# Values estimated by a neural network

- V2W3Re (P63/mmc), (0001) surface: ML-DFT (r2SCAN) surface energy per unit area 3.54 J/m2